Estimated by a model fitted to DFT

{"compound": "cubic Pt(100) on top of orthorhombic Sb2S3(101)", "method": "surrogate r2SCAN+rVV10", "remark": "this method failed a lab check: work of separation", "work of interfacial separation [J/m²]": 1.9}
{"compound": "tetragonal CaO2(001) on top of orthorhombic YCuS2(100)", "method": "surrogate r2SCAN+rVV10", "work of interfacial separation [J/m²]": 0.5}
{"compound": "hexagonal ZnS(10-10) [4H polytype] on top of orthorhombic MgTe2O5(010)", "method": "surrogate r2SCAN+rVV10", "work of interfacial separation [J/m²]": 0.7}
{"compound": "hexagonal MoP(10-11) on top of cubic Au(110)", "method": "surrogate r2SCAN+rVV10", "work of interfacial separation [J/m²]": 2.8}
{"compound": "Pm-3n Mo3Si(110) on P-6m2 NbN(10-10)", "method": "surrogate r2SCAN+rVV10", "work of interfacial separation [J/m²]": 3.4}
{"compound": "cubic Al(111) on top of cubic BAs(100)", "method": "surrogate r2SCAN+rVV10", "remark": "this method failed a lab check: work of separation", "work of interfacial separation [J/m²]": 1.7}
{"compound": "hexagonal Nb2GaC(0001) on top of rhombohedral RbDyO2(0001)", "method": "surrogate r2SCAN+rVV10", "remark": "this method failed a lab check: work of separation", "work of interfacial separation [J/m²]": 0.5}
{"compound": "cubic ScAl3(100) on top of hexagonal Ru2B3(10-12)", "method": "surrogate r2SCAN+rVV10", "work of interfacial separation [J/m²]": 4}
{"compound": "Fm-3m Rh(100) on Cmcm YGe3(001)", "method": "surrogate r2SCAN+rVV10", "work of interfacial separation [J/m²]": 4.1}
{"compound": "cubic PbS(100) on top of rhombohedral CuCrO2(01-12)", "method": "surrogate r2SCAN+rVV10", "work of interfacial separation [J/m²]": 0.7}
{"compound": "Fm-3m ThN(111) on Pmn21 TaIrTe4(001)", "method": "surrogate r2SCAN+rVV10", "work of interfacial separation [J/m²]": 2.1}
{"compound": "hexagonal MnTe(10-10) on top of orthorhombic Ag2BaSnS4(010)", "method": "surrogate r2SCAN+rVV10", "work of interfacial separation [J/m²]": 0.8}
{"compound": "I-42d CdGeAs2(100) on P63mc AlN(0001)B", "method": "surrogate r2SCAN+rVV10", "work of interfacial separation [J/m²]": 1.8}
{"compound": "cubic CdS(110) on top of hexagonal BN(0001)", "method": "surrogate r2SCAN+rVV10", "work of interfacial separation [J/m²]": 0.2}
{"compound": "Fm-3m KBr(100) on Fm-3m ScN(100)", "method": "surrogate r2SCAN+rVV10", "work of interfacial separation [J/m²]": 0.3}
{"compound": "cubic MgPd(100) on top of hexagonal GaS(0001)", "method": "surrogate r2SCAN+rVV10", "remark": "this method failed a lab check: work of separation", "work of interfacial separation [J/m²]": 1}
{"compound": "hexagonal WC(10-10) on top of hexagonal SrCuAs(10-10)", "method": "surrogate r2SCAN+rVV10", "remark": "this method failed a lab check: work of separation", "work of interfacial separation [J/m²]": 1.7}
{"compound": "cubic TiW(110) [bcc (110)] on top of trigonal Ta2N(0001)", "method": "surrogate r2SCAN+rVV10", "work of interfacial separation [J/m²]": 5.3}
{"compound": "tetragonal Co2B(101) on top of cubic Na2S(111)", "method": "surrogate r2SCAN+rVV10", "remark": "this method failed a lab check: work of separation", "work of interfacial separation [J/m²]": 0.9}
{"compound": "orthorhombic W2C(010) on top of cubic NdCd(111)", "method": "surrogate r2SCAN+rVV10", "work of interfacial separation [J/m²]": 3.7}
{"compound": "hexagonal Nb5N6(10-10) on top of hexagonal V2GaC(0001)", "method": "surrogate r2SCAN+rVV10", "work of interfacial separation [J/m²]": 4.2}
{"compound": "P6/mmm LaZn5(0001) on C2/m NbTe2(20-1)", "method": "surrogate r2SCAN+rVV10", "work of interfacial separation [J/m²]": 1.2}
{"compound": "hexagonal Tc(0001) on top of tetragonal W5Si3(110)", "method": "surrogate r2SCAN+rVV10", "work of interfacial separation [J/m²]": 5.3}
{"compound": "monoclinic Ni3Sn4(20-1) on top of trigonal TiS2(0001)", "method": "surrogate r2SCAN+rVV10", "remark": "this method failed a lab check: work of separation", "work of interfacial separation [J/m²]": 1}